For the model, HoFe0.19Cr0.81O3 gets an ML-estimated band gap energy of 2.07 eV.